cubic LiNbIrAl (space group F-43m, cubic) was studied in ML-r2SCAN + SOC, where its SOC-induced valence-band spin splitting equals 26.47 meV.